# Machine-learning estimates for known or invented materials

When orthorhombic Tm4Ni13C4 (Cmmm) is calculated with ML-r²SCAN (remark: 4f levels left out), the estimated VBM–CBM gap is 0.00 eV.